A machine-learned model estimated all of the following values to approximate the stated functional; they are not calculations or measurements. Some random noise has been added.

What does ML-r2SCAN+rVV10 give for the interfacial work of separation of platinum(111) on A-type sesquioxide-structured lanthanum oxide (0001) with a sheet density of 6.4e14 O atoms per cm² between them (remark: this method failed a lab check: a work of adhesion's change between two substrates)? 1.42 J m-2.
The ML-r2SCAN+rVV10 number for the relaxed separation energy per unit area of nickel(001) on Pd-terminated delafossite-structured PdCoO₂(0001) with 9.4e14 C atoms per square centimetre between them (remark: this method has passed no lab check, and failed one on pairs that react) is 4.7 J m-2.
ML-r2SCAN meta-GGA | an interface holding S at 0.20 monolayer coverage between palladium(001) and tungsten carbide-structured molybdenum monocarbide (101̄0) (remark: not checked against measurements) | relaxed interfacial work of separation | 2.1 J m-2
This section concerns a film of cadmium(0001) on TiO2-terminated cubic perovskite-structured barium titanate (001) with H at an areal density of 11.6 nm^-2 at the interface (remark: this method failed a lab check: a work of adhesion's change between two substrates), whose relaxed work of separation (impurity left on the energetically preferred surface) in ML-r2SCAN+rVV10 is about 0.5 J m-2.
With the ML-r2SCAN+rVV10 functional, the interfacial work of separation (both surfaces relaxed, impurity retained by the one that binds it more strongly) for gold(111) deposited over O at a coverage of 0.25 ML on Co2Si-structured dinickel silicide (210) (remark: this method has passed no lab check, and failed one on pairs that react) works out to 2.0 J m-2.
Next is a film of iridium(001) on zircon-structured yttrium orthovanadate (100) with an amount of N equivalent to 0.17 ML at the interface (remark: not checked against measurements), where ML-r2SCAN meta-GGA puts the relaxed work of separation at 0.6 J m-2.
For the relaxed work of separation (impurity left on the energetically preferred surface) for the titanium nitride (001)/B-terminated aluminium diboride-structured magnesium diboride (0001) interface with 3.1 B atoms per square nanometre (remark: not checked against measurements), the ML-r2SCAN meta-GGA value is 1.46 J m-2.
At the ML-r2SCAN meta-GGA level, the impurity-modified work of separation for ruthenium(0001) on hafnium oxide (001) (tetragonal zirconia type) with 1.3e15 O atoms per square centimetre between them (remark: not checked against measurements) is about 0.0 J m-2.
For a system consisting of sodium(110) on titanium disilicide (001) (C54 type) with 10.2 atoms/nm² of Mn where the two meet (remark: this method has passed no lab check, and failed one on pairs that react), the ML-r2SCAN+rVV10 relaxed separation work is 1.5 J m-2.
What does ML-r2SCAN meta-GGA give for the relaxed adhesion energy (work per area to split the interface, minimized over which surface keeps the impurity) of the ruthenium aluminide (110)/rutile-structured iridium oxide (110) interface after the addition of S at 8.3 atoms per nm² (remark: not checked against measurements)? 0.6 J m-2.
For reference, the ML-r2SCAN+rVV10 relaxed work of separation (cost per unit area of detaching the film, with the impurity on the more favourable face) for an overlayer of copper(111) on tugarinovite-structured molybdenum dioxide (1̄01) with 3.7e14 Si atoms per square centimetre at the buried interface (remark: this method has passed no lab check, and failed one on pairs that react) is 1.42 J m-2.
Estimated relaxed work of separation for nickel monoaluminide (110) bonded to γ-LiAlO2-structured lithium aluminate (100) with 1/3 ML of B in between (remark: not checked against measurements) (ML-r2SCAN meta-GGA): about 0.3 J m-2.
We consider the antimony(0001)-on-titanium disilicide (001) (C54 type) interface carrying H at 12.4 atoms per nm² (remark: this method has passed no lab check, and failed one on pairs that react), for which the ML-r2SCAN+rVV10 impurity-modified work of separation is about 0.33 J m-2.
